Surrogate-model predictions

We ran surrogate r²SCAN+rVV10 on a Nb2GaC(0001) (P63/mmc)/PtSe2(0001) (P-3m1) junction and found that its work of separation is 2.39 J/m².

We ran surrogate r²SCAN+rVV10 on an YCu5(10-10) (P6/mmm)/BaMg2Sb2(0001) (P-3m1) junction (remark: this method failed a lab check: work of separation) and found that its work of separation is 1.48 J/m².

We ran surrogate r²SCAN+rVV10 on I41md NbAs(001) on Fm-3m Na2Te(110) (remark: this method failed a lab check: work of separation) and found that its work of separation is 1.13 J/m².

When a TbMg(110) (Pm-3m)/Si2N2O(110) (Cmc21) junction is calculated with surrogate r²SCAN+rVV10 (remark: this method failed a lab check: work of separation), the work of separation is 2.62 J/m².